A fitted model's guesses for possibly hypothetical materials (not first-principles results):

[ML-DD-RSH-CAM] Sr6BiAsO2 (R3c), interstitial O (remark: further charges may be stable): E(0/+1) - E_VBM = 0.21 eV
[ML-r2SCAN] NbW gate electrode on amorphous HfSiO4 (remark: a learned potential made the glass): unrelaxed work of separation = 2.02 J m⁻²
[ML-r2SCAN+rVV10 with HSE06 band edges] rhombohedral MoS2(0001)/BeS(110) heterointerface: barrier height for holes going from the film to the substrate = 1.47 eV
[ML-r2SCAN] ordered NbFeGe0.5Si0.5 (Pmc21): G = 94 GPa
[ML-DD-RSH-CAM] MgGe2O5 (P-1), Al substituting for Mg (remark: further charges may be stable): E(-1/0) - E_VBM = 6.35 eV
[ML-r2SCAN with hybrid band edges] amorphous Hf0.5Mg0.5O0.91N0.39 on 3C-SiC (remark: a learned potential made the glass; this method failed a lab check): electron barrier height = 2.11 eV
[ML-HSE06] Nb5N3 (P1): estimated band gap = 0.00 eV
[ML-r2SCAN] MgCaSrTeO6 (Pc), (010) slab: valence band maximum below the vacuum level = 6.28 eV